Machine-learning estimates for materials that may not exist

We ran ML-r2SCAN meta-GGA on the Ni2Ca3(061) surface (space group Cmcm) and found that its surface formation energy is 0.6 J m⁻². We ran ML-r2SCAN meta-GGA on Sc3FeGaS7 (space group P63) and found that its mh is 4 m_0. We ran ML-r2SCAN meta-GGA on amorphous SiO2/HfO2 with an oxide layer of 75% Ge and 25% V (remark: a learned potential made the glass; this method failed a lab check; the HfO2 is largely crystalline) and found that its ΔVth is -0.13 V. We ran ML-r²SCAN+D3 on amorphous silicon-arsenic-sulfur (28 at.% Si, 49 at.% As and 23 at.% S) (remark: a learned potential made the glass) and found that its formation energy per atom is -0.1 eV per atom.